Learned estimates of DFT results

Ba10Hg18Zr5 (space group Cmmm, no. 65) / ML-r²SCAN / average sound velocity 1.47 km/s
Nb3FeSn3Au2O15 (space group P1) / ML-r²SCAN / V/N 13.6 Å³ per atom
Ga6Mo (space group P21/m, no. 11) / ML-r²SCAN / maximum local moment m_max 0.336 Bohr magnetons
Ge2O9V2 (space group Cmcm, no. 63) / ML-r2SCAN+rVV10 / elastic stiffness C11 254 GPa
Li2PRb (space group P-4m2, no. 115) / ML-r2SCAN+rVV10 / longitudinal speed of sound 4.40 km/s
Zr4GaPt (space group Cmmm) / ML-r²SCAN / transverse sound velocity 2.15 km/s
Ge4Hf3Pt4Sc (space group P-43m, no. 215) / ML-r²SCAN / V/N 19.3 Å³ per atom
Ca3In2S4 (space group C2/c, no. 15) / ML-r2SCAN+rVV10 shifted to the HSE06 gap / absorption threshold for vertical transitions at α = 1 μm⁻¹ 2.13 eV